Estimates, from a fitted model

For each compound: ML-estimated high-frequency dielectric constant; ML-estimated thermal conductivity κ [W/(m K)]
trigonal RbFe(WO$_{4}$)$_{2}$ (P$\bar{3}$m1, #164) | 3.49 2.5
La2MnCuO6 | 6.7 2.9
Cd$_{0.88}$Zn$_{0.12}$O | 5.1 4.2
Cu$_{2}$CoSn$_{0.19}$Ge$_{0.81}$S$_{4}$ | 8.8 3.3
Te$_{0.98}$Li$_{0.02}$ | 26.6 1.6
YI$_{2}$ | 6.0 3.3
CaZr$_{4}$Cu$_{3}$O$_{12}$ | 5.1 2.8
Tb$_{2}$NiO$_{4}$ | 4.53 3.1
Sr$_{2}$Mg$_{2}$Fe$_{12}$O$_{22}$ | 4.83 4.8
PbZr0.6Mn0.4O3 | 6.4 1.5
Nd$_{3}$LuNb$_{4}$O$_{16}$ | 4.57 2.3
TbS$_{2}$Ag | 6.6 1.0
CdI$_{1.84}$O$_{0.16}$ | 4.69 0.54
TlLuS2 | 6.9 1.4
HgSc2S4 | 6.8 2.1
Ca$_{5}$P$_{2.7}$Sb$_{0.3}$O$_{12}$F | 2.72 1.9
Cs$_{0.2}$K$_{0.8}$Br | 2.37 1.8
LiLaSi2N4 | 5.1 6.9
CeErTm3O8 | 3.81 2.8
orthorhombic NaVGeO$_{5}$ (Pnma, #62) | 3.78 3.3
MnBi0.17Sb1.83Te4 | 30.1 1.1
FeRhO$_{3}$ | 9.0 11
GaP$_{0.06}$As$_{0.94}$ | 10.9 17
Mn$_{0.16}$Cd$_{0.84}$Te | 7.2 1.7
BeGeP$_{2}$ | 9.3 56
monoclinic TbVSe$_{2}$S$_{8}$ (P2$_{1}$/m, #11) | 6.3 1.2
RbCaBiF$_{6}$ | 2.56 0.9
Co$_{3}$W$_{4}$O$_{10}$Cl$_{2}$ | 4.69 4.5
Hf$_{0.86}$Y$_{0.14}$O$_{1.9}$ | 4.33 2.5
Ti$_{0.19}$Zr$_{0.81}$PbO$_{3}$ | 5.5 1.3
MnBi$_{0.2}$Sb$_{1.8}$Te$_{4}$ | 30.0 1.1
SiPb$_{6}$O$_{8}$ | 4.93 1.2